According to ML-r2SCAN+rVV10, Rb8NpS6 (R-3) has an effective mass of a hole (m*_h) of 19.0 m0.
At the ML-r2SCAN+rVV10 level, KTl4In4Ag3Cl24 (C2/c) shows an effective mass of a hole (m*_h) of 6.9 m0.
According to ML-r2SCAN meta-GGA, SrZn3ScGaO7 (P63mc) has an effective mass of a hole (m*_h) of 2.80 m0.
According to ML-r2SCAN+rVV10, AgAlCl5 (C2/c) has an effective mass of a hole (m*_h) of 4.0 m0.
At the ML-r2SCAN meta-GGA level, CaBeSi2S6 (P4/nbm) shows an effective mass of a hole (m*_h) of 1.36 m0.
According to ML-r2SCAN+U, Tl2HgMnCl6 (P-1) has an effective mass of a hole (m*_h) of 1.64 m0.
According to ML-r2SCAN+U, Cr2V2OCl6 (Fd-3m) has an effective mass of a hole (m*_h) of 17.7 m0.
At the ML-r2SCAN meta-GGA level, RbGaF3 (Fm-3m) shows an effective mass of a hole (m*_h) of 1.54 m0.
At the ML-r2SCAN+rVV10 level, Y6RhBr10 (P-1) shows an effective mass of a hole (m*_h) of 1.89 m0.
At the ML-HSE06 with spin-orbit coupling where it matters, averaged at 300 K, over all directions level, Mg6As2I3Cl3 (I-42d) shows an average hole effective mass (HSE06) of 1.96 m0.
At the ML-r2SCAN meta-GGA level, Ga2SiN3 (P-3m1) shows an effective mass of a hole (m*_h) of 0.88 m0.
According to ML-r2SCAN meta-GGA, K6Na2Ta3Sb3Se20 (R-3m) has an effective mass of a hole (m*_h) of 1.80 m0.
At the ML-r2SCAN meta-GGA level, Cs2KNaSn2F12 (P-1) shows an effective mass of a hole (m*_h) of 31.5 m0.
According to ML-r2SCAN+rVV10, Ba2AsSe (R-3m) has an effective mass of a hole (m*_h) of 1.90 m0.
According to ML-r2SCAN meta-GGA, ZrGa2B28 (P1) has an effective mass of a hole (m*_h) of 1.19 m0.
According to ML-r2SCAN+rVV10, C8H8RaHfO9 (Pmm2) has an effective mass of a hole (m*_h) of 3.8 m0.
According to ML-r2SCAN+U, MnF3 (P42/mnm) has an effective mass of a hole (m*_h) of 2.20 m0.
At the ML-r2SCAN+U level, Zr2V2Ni2Te3O14 (P-1) shows an effective mass of a hole (m*_h) of 13.4 m0.
According to ML-r2SCAN+U, Tl5Fe3TeF20 (P-1) has an effective mass of a hole (m*_h) of 6.1 m0.
At the ML-r2SCAN+rVV10 level, NaCaBi (P4/nmm) shows an effective mass of a hole (m*_h) of 0.69 m0.
At the ML-r2SCAN meta-GGA level, ScV(PO4)2 (P21/m) shows an effective mass of a hole (m*_h) of 14.2 m0.
At the ML-r2SCAN+rVV10 level, Na2SeS2 (R-3m) shows an effective mass of a hole (m*_h) of 1.63 m0.
At the ML-r2SCAN+rVV10 level, SiPF7 (Pmn21) shows an effective mass of a hole (m*_h) of 6.4 m0.
At the ML-r2SCAN, averaged at 300 K, over all directions level, Sr3ZrCd3O8 (Cmcm) shows a ⟨m_h*⟩ of 1.61 m0.
At the ML-r2SCAN+rVV10 level, Cs2SnIBrF2 (I4mm) shows an effective mass of a hole (m*_h) of 0.46 m0.
According to ML-HSE06 with spin-orbit coupling where it matters, averaged at 300 K, over all directions, Rb2PbS3 (R-3c) has an average hole effective mass (HSE06) of 2.54 m0.
According to ML-r2SCAN+rVV10, (C4H4N2)(C6H2O4Br2) (P-1) has an effective mass of a hole (m*_h) of 4.9 m0.
According to ML-r2SCAN+rVV10, C12H17NO2S4 (P-1) has an effective mass of a hole (m*_h) of 7.8 m0.
According to ML-r2SCAN meta-GGA, MgPdO(AsO4) (P21) has an effective mass of a hole (m*_h) of 4.1 m0.
At the ML-HSE06 with spin-orbit coupling where it matters, averaged at 300 K level, Tl2ICl (Amm2) shows an average hole effective mass (HSE06) of 0.46 m0.
According to ML-r2SCAN+U, PFeF6 (Fm-3m) has an effective mass of a hole (m*_h) of 3.7 m0.
At the ML-r2SCAN+U level, La3Mn2Sb3O14 (R-3m) shows an effective mass of a hole (m*_h) of 6.7 m0.